A machine-learned model estimated all of the following values to approximate the stated functional; they are not calculations or measurements. Some random noise has been added.

Method: estimated r2SCAN; property: segregation energy per atom (most stable interface position minus a position inside the semiconductor); structure: an interface between Ni3Si and Ge(001) containing a substitutional gallium atom (remark: an idealized interface); value: -0.6 eV.
At the estimated r2SCAN level, the segregation energy (negative when the best interface site is more stable than a site inside the semiconductor) for a single tungsten interstitial located at the Ge(111)/Cr (bcc) boundary (remark: an idealized interface) is -3.08 eV.
The dopant segregation energy (best interface site relative to the semiconductor interior, negative if the interface is preferred) obtained with estimated r2SCAN for sulfur on the Si sublattice at the junction of Hf5Ge3 (Mn5Si3 type) and Si(111) (remark: an idealized interface) is -3.3 eV.
Turning to the Ti_i defect sitting between the Y0.8Al0.2O1.5 film and the Si(001) surface (remark: an idealized interface; a learned potential made the glass), the estimated r2SCAN interface segregation energy (referenced to the dopant inside the semiconductor, negative if the best interface site attracts it) amounts to about -1.1 eV.
Our estimated r2SCAN estimate of the interface segregation energy (referenced to the dopant inside the semiconductor, negative if the best interface site attracts it) for Sc2Pt (relaxed from COD 2106085) on Si(111) with interstitial silver at the interface (remark: an idealized interface) is -0.9 eV.
Q: What is the estimated r2SCAN dopant segregation energy for the Mo3Ge (A15)/Si(110) interface with zinc on a host lattice site (remark: an idealized interface)? A: about -1.7 eV.
The bulk-to-interface transfer energy (dopant energy at the best interface site minus that in the semiconductor) obtained with estimated r2SCAN for an interstitial platinum atom located at the Si(111)/CoSi2 (fluorite type) boundary (remark: an idealized interface) is -1.37 eV.
In estimated r2SCAN, the minimum segregation energy (interface minus semiconductor interior, at the most favourable site) associated with an interface between HfZn2 and Si(110) containing beryllium on the Si sublattice (remark: an idealized interface) is about -1.94 eV.
Estimated r2SCAN interface segregation energy for the Mo_i defect at the Ti3Rh5/Si(110) interface (remark: an idealized interface): -2.5 eV.
For the germanium-on-Si substitution located at the Si(001)/HfIr3 (relaxed from COD 1522740) boundary (remark: an idealized interface), we find the estimated r2SCAN interfacial segregation energy to be -0.1 eV.
Method: estimated r2SCAN; property: energy of segregation (dopant at the optimal interface site minus dopant in the semiconductor); structure: a single phosphorus atom replacing Si at the Si(111) face beneath a layer of PdGa (remark: an idealized interface); value: -0.9 eV.
Next is a single niobium interstitial located at the Si3Ge(001)/Al0.5Ca0.5O0.91N0.23 boundary (remark: an idealized interface; a learned potential made the glass), where estimated r2SCAN puts the dopant segregation energy at -0.1 eV.
The entry for a single iron interstitial at the interface of Si(001) with an overlayer of LaSn3 (relaxed from COD 5910073) (remark: an idealized interface) records the estimated r2SCAN best-site segregation energy as about -2.0 eV.
According to estimated r2SCAN, the segregation energy (negative when the best interface site is more stable than a site inside the semiconductor) for the Sb_Si substitutional defect at the interface between Ti0.6Zn0.4O1.6 and SiGe(001) (remark: an idealized interface; a learned potential made the glass) equals -0.3 eV.
Our estimated r2SCAN estimate of the dopant segregation energy for one fluorine atom in an interstitial position placed at the Tb2O3-on-Si(001) interface (remark: an idealized interface; a learned potential made the glass) is -3.80 eV.
System: platinum at an interstitial site located at the Si(110)/Ti boundary (remark: an idealized interface); functional: estimated r2SCAN; segregation energy (energy change on moving the dopant from inside the semiconductor to its most stable interface site): -3.6 eV.
